Estimated by a model fitted to DFT

compound; symmetry; case; method; remark; result
baddeleyite (ZrO₂); -; Fᵢ-Te_O associate; ML-HSE06 hybrid DFT; shallow levels aren't counted; (5+/3+) thermodynamic transition level above the valence band edge 0.9 eV
baddeleyite-type HfO₂; -; Liᵢ-Cuᵢ associate; ML-HSE06 hybrid DFT; -; E_bind (E_F = E_v + E_g/2, positive means attraction) 0.01 eV
HfSiO4; I41/amd; Be on Hf's site next to P on Hf's site; estimated HSE06 hybrid DFT; shallow levels aren't counted; (+/0) thermodynamic transition level above the valence band edge 1.15 eV
alpha-quartz SiO₂; P3₂21; vanadium in an interstitial position adjacent to Be at the Si position; ML-estimated HSE06 hybrid DFT; -; E_bind (neutral pair from neutral constituents, positive means attraction) 7.97 eV
GaP; -; Crᵢ-Coᵢ associate; ML-predicted HSE06 hybrid DFT; -; E_bind (Coᵢ⁻ + Crᵢ⁰ ⇌ (Coᵢ–Crᵢ)⁻, positive means attraction) 0.72 eV
cubic BAs; F-43m; Ti on B's site next to Ti on B's site; ML-HSE06 hybrid DFT; -; E_bind (Ti_B⁰ + Ti_B⁺ ⇌ (Ti_B–Ti_B)⁺, positive means attraction) 0.22 eV
ordered Si₀.₅Ge₀.₅; F-43m; Nb hopping between interstitial positions, ordered zinc-blende, doubly positive; surrogate r2SCAN meta-GGA; -; migration barrier 2.06 eV
CaF₂; Fm-3m; Te hopping between interstitial positions, fluorite-type, doubly negative; ML-predicted HSE06 hybrid DFT; -; migration barrier 1.5 eV
rutile TiO₂; P4₂/mnm; Li_Ti-Be_Ti associate; surrogate HSE06 hybrid DFT; -; E_bind (Be_Ti⁺ + Li_Ti⁻ ⇌ (Be_Ti–Li_Ti)⁰, positive means attraction) 0.87 eV
cubic Y₂O₃; Ia-3; Beᵢ-Ca_Y associate; estimated HSE06 hybrid DFT; -; E_bind (Ca_Y⁻ + Beᵢ⁰ ⇌ (Ca_Y–Beᵢ)⁻, positive means attraction) 0.15 eV
rutile SnO₂; P4₂/mnm; Hᵢ-C_O associate; ML-HSE06 hybrid DFT; -; E_bind (C_O⁴⁺ + Hᵢ⁺ ⇌ (C_O–Hᵢ)⁵⁺, positive means attraction) -1.11 eV
2H-MoS₂; P6₃/mmc; V_S-N_S associate; surrogate HSE06 hybrid DFT; -; E_bind (N_S⁰ + V_S⁰ + h⁺ ⇌ (N_S–V_S)⁺, positive means attraction) 0.76 eV
rhombohedral perovskite AlLaO₃; -; P_La-Be_La associate; ML-estimated HSE06 hybrid DFT; -; E_bind (Be_La²⁻ + P_La³⁻ ⇌ (Be_La–P_La)⁵⁻, positive means attraction) 0.29 eV
wurtzite AlN; P63mc; C on N's site next to Nb on Al's site; estimated HSE06 hybrid DFT; -; E_bind (p-type limit, E_F = E_v, positive means attraction) -1.21 eV
InP; -; Y_In-Ca_In associate; ML-estimated HSE06 hybrid DFT; -; E_bind (p-type limit, E_F = E_v, positive means attraction) -0.04 eV
α-SnO; P4/nmm; Li on Sn's site next to S on O's site; ML-estimated HSE06 hybrid DFT; -; E_bind (Li_Sn⁻ + S_O⁰ + 2 h⁺ ⇌ (Li_Sn–S_O)⁺, positive means attraction) 0.81 eV